Formula, Space group, Method, Predicted band gap with SOC [eV]
orthorhombic Fe2Al2GeS4, "Pmn21, no. 31", ML-r2SCAN meta-GGA, 0.1
triclinic AgCuSb2Se3S2, "P1, no. 1", ML-r2SCAN+rVV10, 0.5